formula, space group, system, theory, remark, ionization potential [eV]
Er₂O₁₂Se₃, "Pbcn, orthorhombic", (100) surface, ML-r2SCAN, 4f levels left out, 8.06